These calculated values have been blurred a little, so none is exact

approximate HSE06 run on wurtzite GaN, substitutional Al on the Ga site next to As occupying one N site finished: reaction energy gain for Al_Ga(0) + As_N(0) → Al_Ga–As_N(0) = -0.51 eV